Estimates, from a fitted model

# ML-estimated total thermal conductivity [W/(cm K)]; ML-estimated linear thermal expansion coefficient [10⁻⁶/K]; ML-estimated melting temperature T_m [K]
Rb2CoO2: 0.0149, 22.9, 1100
RbBaPSe4: 0.0078, 24.1, 1100
KNd(CrO₄)₂: 0.0274, 14.5, 1300
Mg₂Ge₀.₂₈Si₀.₇₂: 0.0400, 13.5, 1300
Cm Ba₄ErB₃O₁₀: 0.0158, 11.4, 1800
Ni2W3O8: 0.060, 7.5, 1700
Re₃S₄Cl: 0.0232, 17.4, 1200
SCrO₂: 0.072, 7.5, 1300
SrTeF₆: 0.0086, 23.2, 790
Cu₃NbS₃.₃₈Se₀.₆₂: 0.0283, 11.3, 1400
CrRhCl₆: 0.0188, 21.6, 800
ZnBr: 0.0325, 30.8, 640
CsCoGe: 0.0259, 25.5, 860
MgAlPSe: 0.108, 5.2, 1900
Nb₃VSe₆: 0.0227, 11.7, 1700
I222 CaBaCu2Se4: 0.0078, 16.2, 1200